At the ML-r²SCAN level, Ir2Rh3Al [P-4m2] shows a plasma frequency along the direction where it is lowest of 3.94 eV.

At the ML-r²SCAN level, Sr2CaZnAu3 [C2/m] shows an electronic density of states at the Fermi level N(EF) of 0.529 per eV per atom.

At the ML-r²SCAN level, Si3Ga3Rh2Sb [P-62m] shows a worst-axis ρ0λ of 24.3 ×10⁻¹⁶ Ω m².

At the ML-r²SCAN level, tetragonal TcIr2Cu5 [No. 79] shows an energy of cohesion of 4.92 eV/atom.

At the ML-r²SCAN level, tetragonal CrNi6Mg [No. 123] shows an interband contribution to ε2 at 1.25 eV of 57.7.

According to ML-optB86b-vdW, tetragonal Hf2Ag [No. 140] has a total density of states (TDOS) at EF of 1.06 per eV per atom.

According to ML-r²SCAN, the (0001) facet of hexagonal SmPdSb [No. 194] has a mean in-plane tensile surface stress of -0.38 N/m.

According to ML-r²SCAN, trigonal TiSnS4 [No. 162] has a plasma frequency along the direction where it is highest of 0.59 eV.

At the ML-r2SCAN+rVV10 level, a cubic ZnSe(110)/Bi2Se2Te(103) (I4/mmm) junction shows a shortest distance across the interface of 2.51 Å.

According to ML-r2SCAN+rVV10, amorphous gallium-selenium-sulfur (34 at.% Ga, 52 at.% Se and 14 at.% S) (remark: a learned potential made the glass) has an average bond distance of 2.398 Å.

At the ML-r²SCAN level, cubic Fe4Co2N [No. 227] shows a position of the reflectivity dip of 459 nm.

According to ML-r2SCAN+rVV10, monoclinic C3H4F2CuN2Te [No. 14] has a Debye velocity of 2.04 km s⁻¹.

According to ML-r²SCAN, monoclinic Ir3Ge7 [No. 12] has a CIELAB lightness L* of 74.1.

According to ML-r²SCAN, tetragonal Ac3O4Cl [No. 123] (at T = 300 K) has a lattice thermal conductivity at a grain size of 100 nm of 3.03 W/m-K.

At the ML-r²SCAN level, tetragonal Y2Zn3Ga4Si [No. 115] shows an interband contribution to ε2 at 5 eV of 7.33.

According to ML-r²SCAN, monoclinic Mo3Pd2Cu3 [No. 10] has a total magnetic moment per atom of 0.000 μ_B/atom.